Neural-network predictions

| Compound | Method | Grain-boundary segregation free energy ΔG_seg [eV] |
|---|---|---|
| F in Ta at 650 K | ML-DFT-r2SCAN | -1.42 |